Machine-learning estimates, not calculations

Calculations on Cl on O's site next to K on Al's site in alpha-Al2O3 (R-3c) with estimated HSE06 (remark: shallow levels aren't counted) yield a (+/0) level's depth below the conduction band minimum of 6.61 eV.
Calculations on a Hf substitutional on Ge complexed with a Fe interstitial ($\mathrm{Hf_{Ge}}$–$\mathrm{Fe_{i}}$) in alpha-quartz GeO$_{2}$ (P3$_{1}$21) with estimated HSE06 (remark: shallow levels aren't counted) yield a (2+/+) level's depth below the conduction band minimum of 3.36 eV.
With ML-predicted HSE06, we obtain for a vacant Sn site complexed with a Li interstitial ($\mathrm{Va_{Sn}}$–$\mathrm{Li_{i}}$) in rutile SnO$_{2}$ (remark: shallow levels aren't counted) a (+/0) level's depth below the conduction band minimum of 1.53 eV.
Calculations on a Be interstitial complexed with an O self-interstitial ($\mathrm{Be_{i}}$–$\mathrm{O_{i}}$) in monoclinic HfO$_{2}$ (P2$_{1}$/c) with ML-estimated HSE06 (remark: shallow levels aren't counted) yield a (2+/0) level's depth below the conduction band minimum of 3.95 eV.
Calculations on an In substitutional on Si complexed with a P substitutional on C ($\mathrm{In_{Si}}$–$\mathrm{P_{C}}$) in 4H-SiC with ML-HSE06 (remark: shallow levels aren't counted) yield a (+/0) level's depth below the conduction band minimum of 3.08 eV.
With ML-estimated HSE06, we obtain for Na on Si's site next to S on N's site in beta-Si3N4 (P63/m) (remark: shallow levels aren't counted) a (-/2-) level's depth below the conduction band minimum of 3.67 eV.